Surrogate-model predictions

When aluminum migration by the interstitial mechanism in HfO2 in P21/c (monoclinic, charge -1) is calculated with ML-estimated r2SCAN, the diffusion barrier is 2.16 eV.

We ran estimated HSE06 on substitutional Cu on the Al sublattice paired with N substituting for O in α-Al2O3 in R-3c and found that its fixed-charge binding energy (q = -3) is -0.93 eV.